Estimates for ideal, clean interfaces

AlInAs2(100) (P-4m2) [zincblende (110)]/Ba2ZnAs2(110) (Ibam) interface
functional: estimated r2SCAN+rVV10
work of separation (WoS): 0.81 J/m2

Pm-3m Ti3AlN(110) on P63mc CdS(11-20)
functional: estimated r2SCAN+rVV10
remark: this method failed a lab check: work of separation
work of separation (WoS): 2.7 J/m2